1. Nd2ReC2 [Pnma], (001) surface: ML-r2SCAN E<sub>vac</sub> − E<sub>F</sub> 3.0 eV
2. Sc<sub>3</sub>CoRu<sub>2</sub> (1 0 2) [#123]: ML-r2SCAN E<sub>vac</sub> − E<sub>F</sub> 3.7 eV
3. YPd<sub>3</sub>Sb<sub>2</sub> (1 0 0) [#12]: ML-r2SCAN E<sub>vac</sub> − E<sub>F</sub> 4.2 eV
4. Ba12La4CN3 [Fmmm], (101) surface: ML-r2SCAN E<sub>vac</sub> − E<sub>F</sub> 2.4 eV
5. Ti<sub>2</sub>Al<sub>2</sub>C (0001) [#164]: ML-r2SCAN E<sub>vac</sub> − E<sub>F</sub> 4.2 eV
6. Hf<sub>9</sub>NiGe<sub>4</sub> (1 0 3) [#140]: ML-r2SCAN E<sub>vac</sub> − E<sub>F</sub> 3.8 eV
7. Nb<sub>3</sub>C (2 1 0) [#62]: ML-r2SCAN E<sub>vac</sub> − E<sub>F</sub> 4.0 eV
8. Ga6Fe6Tb [#71], (121) surface plane: ML-r2SCAN E<sub>vac</sub> − E<sub>F</sub> 4.2 eV